# Neural-network predictions

With ML-r²SCAN+rVV10, we obtain for Sb3AsTe2 in No. 15 a ΔEf of 0.04 eV atom⁻¹.